1. ZnSnF<sub>6</sub> (zinc hexafluorostannate) in R-3, no. 148: ML-HSE predicted band gap E<sub>g</sub> 6.33 eV
2. B<sub>3</sub>LuN<sub>6</sub>SrTh in P-1, no. 2: ML-HSE predicted band gap E<sub>g</sub> 3.58 eV
3. As<sub>15</sub>CdIn<sub>15</sub>S in Cm, no. 8: ML-HSEsol predicted band gap E<sub>g</sub> 0.47 eV
4. Sr3Sn4O12 in I-4m2: ML-HSE predicted band gap E<sub>g</sub> 2.25 eV
5. BK<sub>3</sub>N<sub>2</sub> in C2/c, no. 15: ML-HSE06+D3 predicted band gap E<sub>g</sub> 2.96 eV
6. Ca<sub>3</sub>S<sub>8</sub>Sc<sub>3</sub>Zn in R-3m, no. 166: ML-HSE predicted band gap E<sub>g</sub> 0.00 eV
7. Al<sub>9</sub>S<sub>16</sub>Zn<sub>3</sub> in R3m, no. 160: ML-HSE predicted band gap E<sub>g</sub> 0.00 eV
8. Cl<sub>2</sub>I<sub>3</sub>LuSc in P-3m1, no. 164: ML-DD-RSH-CAM with spin-orbit coupling predicted band gap E<sub>g</sub> 1.67 eV
9. Be<sub>2</sub>In<sub>2</sub>MgNa<sub>2</sub>O<sub>7</sub> in Cm, no. 8: ML-HSE predicted band gap E<sub>g</sub> 4.01 eV
10. Zn2GeSiP4 in P21: ML-HSE predicted band gap E<sub>g</sub> 1.83 eV
11. BiCuO<sub>2</sub> in Pna2<sub>1</sub>, no. 33: ML-G0W0 with spin-orbit coupling predicted band gap E<sub>g</sub> 1.58 eV
12. Cs5FeHCl7 in Cmmm: ML-HSE predicted band gap E<sub>g</sub> 3.36 eV
13. RaCuMg(PO4)2 in P-1: ML-HSE predicted band gap E<sub>g</sub> 4.22 eV
14. O<sub>6</sub>SSr<sub>3</sub> in R-3, no. 148: ML-HSE predicted band gap E<sub>g</sub> 5.45 eV
15. SrMg2Al2P4 in Cm: ML-HSE predicted band gap E<sub>g</sub> 1.57 eV
16. Ce3Sn4BiSe10 in Aea2, #41: ML-HSE predicted band gap E<sub>g</sub> 1.05 eV
17. CsBa3(CN2)(N3)F4 in P-42m: ML-HSE predicted band gap E<sub>g</sub> 4.06 eV
18. Cl<sub>6</sub>H<sub>6</sub>Li<sub>3</sub>O<sub>5</sub>Te in P-3, no. 147: ML-HSE predicted band gap E<sub>g</sub> 2.02 eV
19. C15H23NO5 in P1: ML-HSE predicted band gap E<sub>g</sub> 5.26 eV
20. InTe<sub>6</sub>Y<sub>3</sub> in I4<sub>1</sub>/amd, no. 141: ML-HSE predicted band gap E<sub>g</sub> 0.86 eV
21. AgInS<sub>4</sub>Zn<sub>2</sub> in P3m1, no. 156: ML-HSE predicted band gap E<sub>g</sub> 1.00 eV
22. LaN<sub>8</sub>Y<sub>7</sub> in Fm-3m, no. 225: ML-DD-r²SCANH with spin-orbit coupling predicted band gap E<sub>g</sub> 1.01 eV
23. BiS<sub>4</sub>ThTl<sub>2</sub> in P2/m, no. 10: ML-HSE predicted band gap E<sub>g</sub> 0.90 eV
24. LiSc<sub>3</sub>Se<sub>4</sub> in R-3m, no. 166: ML-HSE predicted band gap E<sub>g</sub> 0.00 eV